Machine-learning estimates, not calculations

{"formula": "wurtzite zinc oxide", "case": "K incorporated on the Zn sublattice neighboring N incorporated on the O sublattice", "xc": "surrogate HSE06 hybrid DFT", "remark": "shallow levels aren't counted", "transition level ε(3+/2+) measured from the VBM [eV]": 0.47}
{"formula": "HfO2", "sg": "P21/c", "case": "Se migration by the vacancy mechanism, monoclinic, on O's site, paired with a vacancy of O, charge -2", "xc": "estimated r2SCAN meta-GGA", "migration barrier [eV]": 3.48}
{"formula": "zinc-blende InP", "sg": "F-43m", "case": "B on In's site next to Ti on In's site", "xc": "ML-predicted HSE06 hybrid DFT", "remark": "shallow levels aren't counted", "transition level ε(+/0) measured from the VBM [eV]": 1.01}
{"formula": "GaN (gallium nitride)", "case": "Ga_i-Be_i associate", "xc": "ML-HSE06 hybrid DFT", "binding energy (positive means attraction) for Fermi level at the valence band maximum [eV]": -2.05}
{"formula": "Ga2O3", "sg": "C2/m", "case": "W migration by the interstitial mechanism, β-phase, charge +2", "xc": "ML-estimated HSE06 hybrid DFT", "migration barrier [eV]": 1.45}
{"formula": "alpha-alumina", "sg": "R-3c", "case": "Zr_Al-Li_Al associate", "xc": "ML-predicted HSE06 hybrid DFT", "binding energy (positive means attraction) for Fermi level at the conduction band minimum [eV]": -0.41}
{"formula": "alpha-quartz silica", "case": "vanadium interstitial defect paired with a zirconium substitutional on silicon", "xc": "ML-predicted HSE06 hybrid DFT", "remark": "shallow levels aren't counted", "transition level ε(2+/+) measured from the VBM [eV]": 3.08}
{"formula": "MgO", "sg": "Fm-3m", "case": "Cl on O's site next to Ti on Mg's site", "xc": "ML-predicted HSE06 hybrid DFT", "remark": "shallow levels aren't counted", "transition level ε(+/0) measured from the VBM [eV]": 6.34}